{"formula": "Cd2Mn(AsO4)2", "sg": "No. 2", "xc": "ML-r2SCAN+U shifted to the HSE06 gap", "Abbe number": 32.6}
{"formula": "C2H8Cl3RuN", "sg": "No. 15", "xc": "ML-r2SCAN+rVV10", "band gap pressure coefficient [meV/GPa]": -11}
{"formula": "ZrFe4Co6BiPt5", "sg": "No. 123", "xc": "ML-DFT-r2SCAN", "Poisson's ratio": 0.330}
{"formula": "Sc-Rh-Ga compound ScRhGa3", "sg": "No. 62", "xc": "ML-DFT-r2SCAN", "ρ_0 × λ [×10⁻¹⁶ Ω m²]": 18.9}
{"formula": "iridium gallium silicide (Ir2Ga2Si)", "sg": "No. 60", "xc": "ML-DFT-r2SCAN", "reflectance (λ = 450 nm) [%]": 40.7}
{"formula": "Cs3In2P3Se6S4", "sg": "C2/m", "xc": "ML-r2SCAN and r2SCAN+rVV10", "birefringence": 0.229}
{"formula": "C10H14Cl2N2O2Os", "sg": "No. 2", "xc": "ML-r2SCAN+rVV10 shifted to the HSE06 gap", "estimated excess of the optical onset over the energy gap [eV]": 0.048}
{"formula": "Ba2Hg2N2S", "sg": "No. 12", "xc": "ML-r2SCAN+rVV10 shifted to the HSE06 gap", "estimated excess of the optical onset over the energy gap [eV]": 0.323}
{"formula": "Ca3Fe12Co2Si18Ni4", "sg": "No. 129", "case": "point defect V_Ca^0, Ca-rich limit", "xc": "ML-DFT-r2SCAN", "Δμ_tot [μ_B]": 0.01}
{"formula": "K8W3S7", "sg": "R-3", "case": "Gd on W's site", "xc": "ML-r2SCAN with HSE06 band edges", "remark": "further charges may be stable; 4f levels left out", "(+/0) donor level below the conduction band [eV]": 1.28}
{"formula": "zirconium zinc selenide (ZrZn2Se)", "sg": "No. 123", "xc": "ML-DFT-r2SCAN", "remark": "probably metallic, and in good metals electrons carry most of the heat", "amorphous limit of the lattice thermal conductivity [W/m·K]": 0.800}
{"formula": "YO3Al9", "sg": "No. 155", "xc": "ML-DFT-r2SCAN", "tensile modulus [GPa]": 131}
{"formula": "Sn5H4CoGaO3P", "sg": "No. 14", "xc": "ML-r2SCAN+rVV10", "electron DOS effective mass [m_0]": 1.58}
{"formula": "Ra5NiO6", "sg": "C2/m", "case": "(111) surface, from the bulk band edges", "xc": "ML-DFT-r2SCAN", "CBM depth below vacuum [eV]": 1.20}
{"formula": "C30H30Sm2N2O16", "sg": "Cmcm", "xc": "ML-r2SCAN+rVV10", "cell volume per atom [Å3/atom]": 9.93}
{"formula": "CsCu2TaS4", "sg": "Ama2", "xc": "ML-r2SCAN+rVV10", "atomization energy per atom with SOC [eV per atom]": 4.67}
{"formula": "MnPSe4", "sg": "No. 12", "xc": "ML-r2SCAN+rVV10", "gravimetric heat capacity at constant volume (298 K) [J/(g K)]": 0.347}
{"formula": "ZnBe2SeS2", "sg": "Cmc21", "case": "Te on S's site", "xc": "ML-r2SCAN, against HSE06's band edges", "depth of the deepest CTL from the closest band edge [eV]": 0.63}
{"formula": "Bi4As2O11", "sg": "No. 8", "case": "point defect N_O, in the growth limit that most favours this defect", "xc": "ML-r2SCAN with HSE06 band edges", "remark": "further charges may be stable", "formation energy E_f of the defect with charge +2 for a Fermi level at the top of the valence band [eV]": 1.64}
{"formula": "La4In4O10NF", "sg": "No. 6", "xc": "ML-DFT-r2SCAN", "vib. free energy (600 K) [meV atom⁻¹]": -87}
{"formula": "Rb2CaTi2Cd3Si2As8", "sg": "No. 31", "xc": "ML-DFT-r2SCAN", "elastic constant C66 [GPa]": 22.0}
{"formula": "W-Cu compound WCu", "sg": "No. 166", "case": "point defect V_W^0, W-rich limit", "xc": "ML-DFT-r2SCAN", "Δμ_tot [μ_B]": 0.00}
{"formula": "strontium hafnium oxide (SrHf15O31)", "sg": "No. 1", "xc": "ML-DFT-r2SCAN", "energy distance from the lowest conduction band to the next [eV]": 0.12}
{"formula": "CaPtTeO6", "sg": "No. 149", "xc": "ML-DFT-r2SCAN", "largest longitudinal piezoelectric voltage constant [mV m/N]": 20}